In PbWO₃.₉₂N₀.₀₈ the ML-estimated bandgap is 3.85 electronvolts at room temperature.
In CuBi(AsS3)2 the ML-estimated bandgap is 0.31 electronvolts at room temperature.
In La₂Mn(SO)₂ the ML-estimated bandgap is 1.98 electronvolts at room temperature.
In Zn₃P₀.₂As₁.₈ the ML-estimated bandgap is 0.93 electronvolts at room temperature.
In DyCl₀.₈₅Br₀.₁₅O the ML-estimated bandgap is 6.58 electronvolts at room temperature.
In Ba₂CaAs₂ the ML-estimated bandgap is 1.35 electronvolts at room temperature.
In InP₀.₉Sb₀.₁ the ML-estimated bandgap is 1.12 electronvolts at room temperature.
In Ba₃Ge₂PbO₄ the ML-estimated bandgap is 1.57 electronvolts at room temperature.
In NaLaGeS₄ (Ama2, No. 40) the ML-estimated bandgap is 3.36 electronvolts at room temperature.
In CuInS1.49Se0.51 the ML-estimated bandgap is 1.53 electronvolts at room temperature.
In Y₂Cd₄Te₆Se the ML-estimated bandgap is 1.11 electronvolts at room temperature.
In K2SrW2O8 the ML-estimated bandgap is 4.13 electronvolts at room temperature.